Machine-learning estimates for materials that may not exist

We ran ML-r2SCAN on the (110) surface of Zr7Cu10 (Cmce) and found that its surface energy is 1.91 J/m².